Formula & Theory & Remark & Result \\
\hline
Si0.0625Ge0.9375/Ge0.90625Sn0.09375 heterostructure, (001) orientation, at the in-plane lattice constant of Si0.72Ge0.28 & ML-HSE06+SOC & this method failed a lab check & valence band lineup (Si0.0625Ge0.9375 measured from Ge0.90625Sn0.09375) -0.27 eV \\
In0.25Ga0.75As0.8125P0.1875/In0.6875Al0.3125P heterostructure, (110) orientation, at the in-plane lattice constant of Ge & ML-HSE06+SOC & this method failed a lab check & valence band lineup (In0.25Ga0.75As0.8125P0.1875 measured from In0.6875Al0.3125P) 0.55 eV \\
InAs0.375P0.625/In0.75Al0.25P heterostructure, (001) orientation, at the in-plane lattice constant of InP & ML-HSE06+SOC & this method failed a lab check & valence band lineup (InAs0.375P0.625 measured from In0.75Al0.25P) 0.29 eV \\
ZnSe/Si0.96875Sn0.03125 heterostructure, (110) orientation, at the in-plane lattice constant of GaAs & ML-HSE06+SOC & this method failed a lab check & valence band lineup (ZnSe measured from Si0.96875Sn0.03125) -0.98 eV \\